Compound; Symmetry; Theory; Remark; Result
β-Al0.75In0.5Ga0.75O3/β-Al0.25Ga1.75O3 on β-Al0.25In0.5Ga1.25O3(010); -; an ML model of a dielectric-dependent hybrid with spin–orbit coupling; this method failed a lab check; ΔE_c (second layer relative to the first layer) 0.11 eV
junction between ZnTe and MgTe, coherently strained to (001)-oriented CdTe; -; ML-HSE06 with spin–orbit coupling; this method failed a lab check; ΔE_v (first layer relative to the second layer) 0.90 eV
CuInO2(11-20) contacted by AlTi4N3(0001), lattice match 2; -; ML-r2SCAN+rVV10 with HSE06 band edges; this method failed a lab check; n-type Schottky barrier height 0.12 eV
amorphous Ga58Si42; -; ML-DFT-r2SCAN; "a learned potential made the glass; the modulus is about 15% above a fully relaxed glass's"; elastic modulus 89 GPa
BaAg6O4; Pnna, No. 52; ML-DFT-r2SCAN; without LO-TO splitting; ω_max(Γ) 509 1/cm
interface between a-Si0.5Sn0.5O1.71N0.19 and 4H-SiC; -; ML-r2SCAN with hybrid band edges; "a learned potential made the glass; this method failed a lab check"; electron barrier height -0.35 eV
junction between β-In0.5Al0.5GaO3 and β-Ga1.5Al0.5O3, coherently strained to (−201)-oriented β-In0.25Ga1.75O3; -; an ML model of a dielectric-dependent hybrid with spin–orbit coupling; this method failed a lab check; ΔE_c (second layer relative to the first layer) 0.12 eV
Y10RuIn3; P63/mmc, No. 194; ML-PBEsol with spin–orbit coupling; -; ρ(300 K) 213 micro-ohm cm
BaSrGe; F-43m, No. 216; ML-r2SCAN+rVV10; -; predicted VBM–CBM gap 0.50 eV
interface between a-Ca0.7Zr0.3O1.3 and Ga2AsP; -; ML-r2SCAN with hybrid band edges; "a learned potential made the glass; this method failed a lab check"; electron barrier height 1.31 eV
CsNb3O8; Cmcm; ML-DFT-r2SCAN; -; bulk modulus K 52 GPa
Co3Ti/a-Al2O3 interface; -; ML-DFT-r2SCAN; "a learned potential made the glass; this method failed a lab check"; metal gate effective work function 4.19 eV
Nb5Tc3O23; R3, No. 146; ML-DFT-HSE06; -; predicted VBM–CBM gap 3.06 eV
Ba2CaMgSe4; P2/m, No. 10; ML-r2SCAN+rVV10; -; shear modulus of elasticity 27.0 GPa
Li2BiSbTeSe3; Cmc21, No. 36; ML-r2SCAN+rVV10; -; predicted VBM–CBM gap 1.07 eV
GaAs(001) contacted by NiSb; -; ML-DFT-r2SCAN; -; interfacial energy γ 0.94 J m-2